Output of a DFT surrogate for real and hypothetical materials:

When rhombohedral CdAlSbTe in R3m is calculated with ML-r2SCAN and r2SCAN+rVV10, the electronic permittivity is 9.1.

We ran ML-r2SCAN, averaged at 300 K, over all directions on Sn2MgO5 in Pbam and found that its mean hole mass is 3.8 mₑ.

When an α-Ta(110) contact on B1 KI(100) is calculated with ML-r2SCAN+rVV10 with HSE06 band edges (remark: this method failed a lab check), the electron barrier is 1.08 eV.

When triclinic Cr<sub>4</sub>Ag<sub>4</sub>Sn<sub>2</sub>Te<sub>9</sub>S<sub>3</sub> in P1 is calculated with ML-r2SCAN, the shear modulus is 18.3 GPa.